Every entry in this file is a machine-learned estimate of what the listed functional would return, not a calculated or measured result. Some random noise has been added.

Within surrogate HSE06, the binding energy (positive if bound) for neutral pair from neutral constituents for the (Ti_i + O_Se) complex in 2H-tungsten(IV) selenide comes to about 1.15 eV.
Note on an aluminum–fluorine defect pair (Al(i)–F(i)) in fluorite cerium(IV) oxide: binding energy Eb (neutral pair from neutral constituents, positive = bound) with surrogate HSE06 is 3.35 eV.
In the surrogate HSE06 description of C on O's site next to interstitial N in anatase TiO2 (I41/amd), the binding energy of the complex (neutral pair from neutral constituents, positive = bound) is 4.0 eV.
Question: For hydrogen at an interstitial site adjacent to a bismuth atom occupying an oxygen lattice site in θ-Al₂O₃ (C2/m), what is the association energy (> 0 is attractive) for neutral pair from neutral constituents in surrogate HSE06? Answer: about 2.6 eV.
For Cd on Ce's site next to interstitial Al in ceria (CeO2) (Fm-3m), surrogate HSE06 gives the binding energy Eb for neutral defects (> 0 is attractive) as 4.3 eV.
The predicted pairing energy (neutral defects, positive means attraction) for tungsten on the scandium site complexed with a tungsten interstitial (W(Sc)–W(i)) in cubic scandium oxide (Ia-3, no. 206), using surrogate HSE06, is 0.7 eV.
If surrogate HSE06 is used for interstitial S next to interstitial Zn in ZrSiO4 (I41/amd), the resulting binding energy of the complex (neutral defects, positive means attraction) is about 3.42 eV.
Here the pairing energy (energy cost of separating the pair) for neutral pair from neutral constituents for the phosphorus-phosphorus pair (P_O–P_O) in rock-salt MgO is given by surrogate HSE06 as about 1.3 eV.
We report the surrogate HSE06 neutral-state binding energy for C occupying one Se site as a nearest neighbour of a single Li adatom in 1L MoSe2 as 2.2 eV.
For a pair made of a vanadium interstitial and ruthenium incorporated on the gallium sublattice in 3C-GaP, the binding energy Eb (isolated defects minus complex) for neutral defects expected from surrogate HSE06 is about 1.6 eV.
According to surrogate HSE06, the binding energy (positive if they attract) (between neutral defects) for C_O–N_i in o-hafnium dioxide (Pca21, No. 29) equals 4.9 eV.
Within the surrogate HSE06 approximation, the binding energy of the complex (neutral pair from neutral constituents, energy cost of separating the pair) for the nitrogen-tin pair (N_{O}–Sn_{In}) in ZnGaInO4 (P2/m, atomically ordered alloy) takes the value about 2.2 eV.
Using surrogate HSE06, we find that the binding energy of the complex for neutral defects (energy released on pairing) for an Ag$_\text{Zr}$-Mo$_\text{i}$ pair in zircon (ZrSiO$_{4}$) is 8.4 eV.
Property: binding energy (positive if they attract) (between neutral defects); system: the complex formed by Ge at the Mg position and a Cl interstitial in MgO (Fm-3m); surrogate HSE06 value: 3.82 eV.
